Estimates, from a fitted model

Columns: ML-estimated static dielectric constant; ML-estimated melting point T_m [K]; ML-estimated energy gap [eV]
B₂SNiO₆: 6.1 1127 4.4
Zn₂SCl₂O₃: 5.9 769 5.5
Cs₃Nb₃Si₂O₁₃: 28 1516 3.8
CaNdGaO4: 17 1960 5.0
Sm₂Te₄Se₁₁ (C2/c): 28 900 0.9
CdSb2: 25 723 0.58
HgC4ON2H4Br2 (P21/c): 4.8 473 2.7
boron selenide (B₂Se₃): 6.3 762 2.3
rubidium ditungstate (Rb₂W₂O₇): 22 1147 3.6
CdSiSb₂: 15 824 1.0
GaTmO₃ (gallium thulium oxide): 13 2139 4.9
Sr₂NiC₂O₇: 9 1545 4.7
Fe₂GaSbTe₅: 24 906 0.43
CoMoH₂O₅: 7.7 938 2.8
Pr₀.₂Nd₀.₈TaO₄ (praseodymium neodymium tantalum oxide): 22 2109 4.5
BaSn0.97Si0.03O3: 20 2049 3.2